Na2PtIn (space group F-43m)
functional: ML-r2SCAN+rVV10
formation energy from the elements: -0.28 eV per atom

Zr3Pd2Zn (space group I4/mmm)
functional: ML-r2SCAN
K0: 133 GPa

ordered MgIn0.5Al0.5 (space group R-3m), (21-31) surface
functional: ML-RPBE
energy of hydrogen adsorption with the revised Perdew–Burke–Ernzerhof (RPBE) functional: 0.04 eV

Fe2(C2O4)(InPO4)2·2H2O (space group P-1), evaluated at temperature T = 300 K
functional: ML-r2SCAN+U+rVV10
κL (isotopically pure): 3.5 W m⁻¹ K⁻¹

CuBSe2 (space group Pna2_1), Fe substitutional on Cu (Fe_Cu)
functional: ML-HSE06
remark: further charges may be stable
(+/0) charge transition level above the VBM: 0.90 eV

BaMgAsF (space group P4/nmm), S substitutional on As (S_As)
functional: ML-r2SCAN with HSE06 band edges
remark: further charges may be stable
(+/0) charge transition level above the VBM: 2.18 eV

amorphous Fe78W11B7C4
functional: ML-r2SCAN
remark: a learned potential made the glass
formation energy E_f: 0.20 eV per atom

Zr12Sc15MnIr2 (space group Cmmm)
functional: ML-r2SCAN
plasma energy ħω_p: 2.12 eV

Al0.9375Ga0.0625P/In0.375Ga0.625P on AlAs(001)
functional: ML-HSE06 with spin–orbit coupling
remark: this method failed a lab check
band offset CBM(second layer) − CBM(first layer): 0.48 eV

LuBe2O4Cl (space group P4/mmm)
functional: ML-HSE06
electronic contribution to the dielectric constant: 3.30

BaSr2Y6O12 (space group P-6)
functional: ML-r2SCAN
static εr: 21.1

Y6Lu3SiSn2N12 (space group P2_1/c), (10-2) surface
functional: ML-r2SCAN
work function φ: 3.16 eV

Cs2YScSe4 (space group P-3m1), Mg substitutional on Y (Mg_Y)
functional: an ML model of the study of a defect (r2SCAN, against HSE06's band edges, with one trapped carrier's self-interaction removed)
remark: further charges may be stable
defect formation energy for a midgap Fermi level, minimized over the allowed atomic chemical potentials: 0.22 eV

InGaSb2 with a Nb2Ti2O9 overlayer
functional: ML-r2SCAN with hybrid band edges
remark: a learned potential made the glass; this method failed a lab check
band offset CBM(insulator) − CBM(semiconductor): 1.41 eV

Al3SbWO9 (space group P4/nmm)
functional: ML-r2SCAN+U
estimated VBM–CBM gap: 2.22 eV

amorphous B62H24Al14 at 2.170 g/cm³
functional: ML-r2SCAN+rVV10
remark: a learned potential made the glass
formation energy E_f: 0.08 eV per atom